Cs$_{2}$CdI$_{4}$ in P2$_{1}$/m | ML-r2SCAN+rVV10 | m$_{e}$*: 0.44 m_0
AgInCl4 in P4/mbm | ML-r2SCAN+rVV10 | m$_{e}$*: 0.43 m_0
NdSbSiO$_{6}$ in P312 | ML-r2SCAN meta-GGA | m$_{e}$*: 0.56 m_0
PbBAsS$_{4}$ in P2$_{1}$ | ML-r2SCAN+rVV10 | m$_{e}$*: 0.69 m_0
C16H15FAs2O4 in I41/amd | ML-r2SCAN+rVV10 | m$_{e}$*: 5.3 m_0
Rb$_{2}$Pd(NO$_{2}$)$_{2}$Cl$_{2}$ in Cmce | ML-r2SCAN meta-GGA | m$_{e}$*: 2.8 m_0
YMnF$_{6}$ in C2/c | ML-r2SCAN+U | m$_{e}$*: 6.5 m_0
Zr$_{2}$Pb$_{2}$C$_{2}$O$_{11}$ in P2$_{1}$3 | ML-r2SCAN+rVV10 | m$_{e}$*: 5.8 m_0
MnTi$_{2}$NbO$_{8}$ in Cmmm | ML-r2SCAN+U | m$_{e}$*: 2.38 m_0
Cr$_{3}$CdCoHg$_{3}$Br$_{16}$ in P2/m | ML-r2SCAN+U+rVV10 | m$_{e}$*: 4.7 m_0
Ba2CeGe8O20 in Cmmm | ML-r2SCAN meta-GGA | m$_{e}$*: 18.8 m_0
Ca3In2TiSi3O13F2 in P-1 | ML-r2SCAN meta-GGA | m$_{e}$*: 6.6 m_0